# Predictions of a model fitted to DFT for possibly hypothetical materials (not calculations)

ML-r²SCAN+rVV10 with HSE06 band edges predicts that Fe(110) on ZrO2-ended BaZrO3(001) (cubic perovskite structure) has an electron barrier of 1.34 eV.

ML-r²SCAN+rVV10 with HSE06 band edges predicts that Bi(0001) in contact with baddeleyite-type ZrO$_{2}$(111) has an electron barrier of 1.42 eV.

ML-r²SCAN+rVV10 with HSE06 band edges gives Y(0001) on La2SiO5(100) (X1 oxyorthosilicate structure) an electron barrier of 1.37 eV.

ML-r²SCAN+rVV10 with HSE06 band edges predicts that Zn(0001) on NaTaO3(010) (orthorhombic perovskite structure) has an electron barrier of 0.45 eV.

ML-r²SCAN+rVV10 with HSE06 band edges gives Cu$_{3}$Au(111) in contact with CeO$_{2}$(110) an electron barrier of 0.99 eV.

ML-r²SCAN+rVV10 with HSE06 band edges predicts that Cu(001) on La2O3(0001) (A-type sesquioxide structure) has an electron barrier of 2.04 eV.

ML-r²SCAN+rVV10 with HSE06 band edges predicts that Ag(001) in contact with La$_{2}$SiO$_{5}$(−101) has an electron barrier of 2.81 eV.

ML-r²SCAN+rVV10 with HSE06 band edges gives Li(110) in contact with BaSO$_{4}$(001) an electron barrier of 1.95 eV.

ML-r²SCAN+rVV10 with HSE06 band edges gives In(101) in contact with α-silicon nitride-type Si$_{3}$N$_{4}$(0001) an electron barrier of 3.89 eV.

ML-r²SCAN+rVV10 with HSE06 band edges gives Nb(110) in contact with bixbyite-type In$_{2}$O$_{3}$(110) an electron barrier of -0.58 eV.

ML-r²SCAN+rVV10 with HSE06 band edges predicts that Na(110) in contact with β-gallia-type Al$_{2}$O$_{3}$(100) has an electron barrier of 1.17 eV.

ML-r²SCAN+rVV10 with HSE06 band edges gives Sb(0001) in contact with Sc$_{2}$Si$_{2}$O$_{7}$(111) an electron barrier of 2.65 eV.

ML-r²SCAN+rVV10 with HSE06 band edges predicts that Ir(111) on BaWO4(001) (scheelite structure) has an electron barrier of 2.54 eV.

ML-r²SCAN+rVV10 with HSE06 band edges predicts that Ca(001) on HfGeO4(001) (scheelite structure) has an electron barrier of 1.41 eV.

ML-r²SCAN+rVV10 with HSE06 band edges gives TiN(001) in contact with BaO-terminated BaSnO$_{3}$(001) an electron barrier of -0.74 eV.

ML-r²SCAN+rVV10 with HSE06 band edges predicts that Cr(110) in contact with zinc blende-type SiC(110) has an electron barrier of 0.51 eV.